Q: What does ML-r²SCAN+rVV10 give for monolayer GaTe supported on TiS2?
A: The unrelaxed work of separation is 0.24 J/m².

Q: What does ML-r²SCAN+rVV10 give for monolayer ZrSe2 on Os(10-10)?
A: The unrelaxed work of separation is 1.67 J/m².

Task: estimate the ML-r²SCAN+rVV10 result for monolayer MoSSe (Se side down) supported on HfSiS.
Answer: unrelaxed work of separation 0.30 J/m²

Q: What does ML-r²SCAN+rVV10 give for monolayer GaTe supported on Tl(10-10)?
A: The unrelaxed work of separation is 0.34 J/m².